* Mg2GaSbN4 [Pmn21], Te on Ga's site: ML-r2SCAN with HSE06 band edges (remark: further charges may be stable) acceptor ionization energy (0/−) 2.61 eV
* rhombohedral Ba$_{3}$Ca$_{3}$Ta$_{4}$SnO$_{18}$ [R$\bar{3}$m, no. 166], Ta$_{Sn}$: ML-DD-RSH-CAM (remark: further charges may be stable) acceptor ionization energy (0/−) 5.73 eV